- SiSe4 (I-42d): ML-r2SCAN+rVV10 estimated band gap 1.53 eV
- Li3Zn2NbO6 (Fddd): ML-r2SCAN meta-GGA estimated band gap 3.48 eV